These calculated values have been blurred a little, so none is exact.

System: the O–S complex (O$_{\mathrm{N}}$–S$_{\mathrm{N}}$) in wurtzite AlN (P6$_{3}$mc); functional: approximate PBE0; metastable (+2/+1) thermodynamic transition level above the valence band edge: 5.12 eV.
The short answer is that the approximate r2SCAN metastable (−1/−2) thermodynamic transition level above the valence band edge for the Al–O complex (Al$_{\mathrm{Si}}$–O$_{\mathrm{i}}$) in β-N$_{4}$Si$_{3}$ (P6$_{3}$/m) is 2.7 eV.
For reference, the approximate HSE06 metastable (0/−1) thermodynamic transition level above the valence band edge for the Ca–H complex (Ca$_{\mathrm{Y}}$–H$_{\mathrm{i}}$) in cubic O$_{3}$Y$_{2}$ (Ia$\bar{3}$) is about 5.6 eV.
Based on approximate HSE06, the metastable (−1/−2) thermodynamic transition level above the valence band edge for the Mg–vacancy complex (Mg$_{\mathrm{Zn}}$–V$_{\mathrm{In}}$) in GaInO$_{4}$Zn (P2/m, ordered alloy phase) (remark: Mg_Zn–v_In(-2) can rearrange into a lower defect; Mg_Zn–v_In can rearrange into a lower defect) is estimated at 1.62 eV.
For C on O's site in HfZrO4 (Pc, an ordered alloy), the metastable (+1/0) thermodynamic transition level above the valence band edge expected from approximate HSE06 is about 3.23 eV.
The approximate HSE06 functional places the metastable (0/−1) thermodynamic transition level above the valence band edge for an oxygen–titanium divacancy (V$_{\mathrm{O}}$–V$_{\mathrm{Ti}}$) in rutile O$_{2}$Ti (P4$_{2}$/mnm) (remark: sensitive to the host's soft mode; the host may rearrange around v_O–v_Ti(0)) at 1.0 eV.
Result for N on O's site next to a vacancy of O in monoclinic ZrO2 (P21/c), approximate HSE06 level, metastable (+5/+4) thermodynamic transition level above the valence band edge: 1.1 eV.
Note that the approximate HSE06 metastable (+4/+3) thermodynamic transition level above the valence band edge for the N–vacancy complex (N$_{\mathrm{O}}$–V$_{\mathrm{O}}$) in cubic In$_{2}$O$_{3}$ (remark: the host may rearrange around N_O–v_O(+4)) is 1.10 eV.
Estimated metastable (−1/−2) thermodynamic transition level above the valence band edge for the Si–Si complex (Si$_{\mathrm{Sc}}$–Si$_{\mathrm{Sc}}$) in cubic O$_{3}$Sc$_{2}$ (approximate r2SCAN): about 3.91 eV.
Entry for the Sr–H complex (Sr$_{\mathrm{Zr}}$–H$_{\mathrm{i}}$) in monoclinic O$_{2}$Zr: approximate r2SCAN metastable (−2/−3) thermodynamic transition level above the valence band edge = 2.21 eV.
According to approximate HSE06, the metastable (−3/−4) thermodynamic transition level above the valence band edge for the Sc–Ta complex (Sc$_{\mathrm{Hf}}$–Ta$_{\mathrm{Hf}}$) in ferroelectric orthorhombic HfO$_{2}$ (remark: some electrons of Sc_Hf–Ta_Hf(-4) may be the host's own) equals about 5.52 eV.
In the approximate HSE06 description of the O self-interstitial in monoclinic O$_{2}$Zr, the metastable (0/−1) thermodynamic transition level above the valence band edge is 3.1 eV.
For the La–Sr complex (La$_{\mathrm{Hf}}$–Sr$_{\mathrm{Hf}}$) in ferroelectric orthorhombic HfO$_{2}$, the metastable (−2/−3) thermodynamic transition level above the valence band edge expected from approximate HSE06 is 1.40 eV.
Method: approximate HSE06; property: metastable (−1/−2) thermodynamic transition level above the valence band edge; structure: the Sn–O complex (Sn$_{\mathrm{Hf}}$–O$_{\mathrm{i}}$) in monoclinic HfO$_{2}$; value: about 1.99 eV.
